The numbers that follow are not calculations or measurements: all are machine-learned estimates of what the specified method would give. Some random noise has been added.

Checked the estimated HSE06 defect binding energy (pair and separate parts all uncharged, positive means bound) for one Au atom in place of a host Si atom directly beside a single Ru interstitial in Si (Fd-3m) and got 1.1 eV.
System: the vacancy-dopant cluster TeAs2V in Ge (Fd-3m); functional: estimated HSE06; cluster binding energy (isolated neutral vacancy and dopants minus the neutral cluster): about 5.33 eV.
System: a vacant site bordered by three Te in substitutional positions in Si with the O interstitial attached; functional: estimated HSE06; incremental binding energy (separate cluster and interstitial minus the combined complex, all neutral): 1.0 eV.
For the nearest-neighbour configuration of Sb at a site normally held by Si and an interstitial O atom in SiGe, ordered as zinc blende (the real alloy is random) (remark: all defects neutral), estimated HSE06 gives the pair binding energy as 0.6 eV.
Within estimated HSE06, the pair binding energy (neutral charge states, negative if unbound) for the W-on-Ge substitution and In substituting for Si on neighbouring sites in SiGe, ordered as zinc blende (the real alloy is random) comes to about 0.49 eV.
Applied to a complex of a single Ta atom replacing Si and an extra Cr atom between lattice sites at nearest-neighbour separation in Si, estimated HSE06 gives the binding energy (separated minus paired, all defects neutral) as about 1.6 eV.
According to estimated HSE06, the pair binding energy (energy of the isolated neutral defects minus that of the neutral pair) for Zr occupying one Si site adjacent to a single Li atom replacing Ge in SiGe, ordered as zinc blende (the real alloy is random) equals 2.9 eV.
As for the nearest-neighbour configuration of La substituting for Ge and Mg substituting for Ge in SiGe, ordered as zinc blende (the real alloy is random), the binding energy (neutral pair relative to its separate neutral parts, positive if bound) with estimated HSE06 comes out at about 1.6 eV.
The estimated HSE06 data give the defect-pair binding energy (all species neutral, positive for attraction) for Cu at an interstitial site immediately neighbouring the F-on-Si substitution in SiGe, ordered as zinc blende (the real alloy is random) as 2.36 eV.
For the W-on-Ge substitution directly beside Ru on the Ge sublattice in SiGe, ordered as zinc blende (the real alloy is random), the pair stabilization energy (energy saved by combining two neutral defects into a neutral complex) at the estimated HSE06 level of theory is about 0.2 eV.
For the Nb interstitial attached to a vacancy with two Bi on neighbouring lattice sites in Si (Fd-3m) (remark: all defects neutral), the incremental interstitial binding energy at the estimated HSE06 level of theory is 2.1 eV.
[estimated HSE06] The pair binding energy (neutral charge states, negative if unbound) for the first-neighbour pair formed by Zr occupying one Si site and Ni on the Si sublattice in silicon is 1.5 eV.
Estimated HSE06 | silicon containing Pd at a site normally held by Si and the Mo-on-Si substitution as nearest neighbours | pair binding strength (energy by which the neutral pair lies below its separate neutral constituents) | 0.5 eV
Entry for the vacancy-centred AlAs3V cluster in Ge: estimated HSE06 total complex binding energy (summed formation energies of the neutral constituents minus that of the neutral cluster) = 4.70 eV.
